ML estimates for materials that may not exist:

[an ML model of an optimally tuned hybrid] monoclinic Ba₂LaV₃O₁₁ in P2₁/c: predicted band gap = 6.15 eV
[ML-G0W0 with spin-orbit coupling] triclinic Th₁₄MgTiGe₈O₄₇ in P1: predicted band gap = 6.14 eV
[ML-HSE06] tetragonal SrInSi in P4/nmm: predicted band gap = 0.00 eV
[ML-DD-r2SCANH with spin-orbit coupling] triclinic Li₃Hg₂Be₂Al₃S₁₀ in P1: predicted band gap = 4.25 eV
[ML-HSE06] monoclinic MnH₁₈C₂₄N₁₂ in P2₁/c: predicted band gap = 3.32 eV
[ML-HSE06] orthorhombic LiAsCuO₄ in Pbcm: predicted band gap = 3.94 eV
[ML-HSE06] monoclinic Nb₂TeSe₂ in C2/m: predicted band gap = 0.00 eV
[ML-HSE06] triclinic Hf₃Gd₂₀O₆As₂₀ in P1: predicted band gap = 0.37 eV